Surrogate-model predictions for materials that may not exist (not calculations):

Compound & Space group & Theory & Optical anisotropy Δn (589 nm) \\
\hline
Ba2CeFe2O6 & R-3m & ML-r2SCAN+U shifted to the HSE06 gap & 0.205 \\
triclinic C$_{10}$H$_{14}$N$_{3}$AgO$_{5}$Se & No. 2 & ML-r2SCAN+rVV10 shifted to the HSE06 gap & 0.35 \\
Ca2NdN2Cl & P-3m1 & ML-r2SCAN+rVV10 shifted to the HSE06 gap & 0.167 \\
Cs10K2Na3Cl15 & C2/m & ML-r2SCAN+rVV10 shifted to the HSE06 gap & 0.0023 \\
rhombohedral InGaO$_{2}$ & No. 155 & ML-r2SCAN+rVV10 shifted to the HSE06 gap & 0.53 \\
monoclinic Na$_{2}$PaSb$_{2}$S$_{6}$ & No. 12 & ML-r2SCAN+rVV10 shifted to the HSE06 gap & 0.52 \\
rhombohedral Zn$_{2}$P$_{2}$Se$_{6}$ & No. 148 & ML-r2SCAN shifted to the HSE06 gap & 0.53 \\
hexagonal Li$_{6}$CdSe$_{4}$ & No. 186 & ML-r2SCAN+rVV10 shifted to the HSE06 gap & 0.0178 \\
triclinic Mg$_{2}$Al$_{6}$CuMo$_{3}$O$_{18}$ & No. 1 & ML-r2SCAN+U shifted to the HSE06 gap & 0.36 \\
monoclinic Sn$_{4}$H$_{10}$Cl$_{4}$HfS$_{2}$ & No. 4 & ML-r2SCAN+rVV10 shifted to the HSE06 gap & 0.139 \\
tetragonal K$_{13}$Fe$_{17}$O$_{32}$ & No. 82 & ML-r2SCAN+U shifted to the HSE06 gap & 0.0226 \\
rhombohedral CsAgHg$_{2}$Br$_{6}$ & No. 148 & ML-r2SCAN+rVV10 shifted to the HSE06 gap & 0.129 \\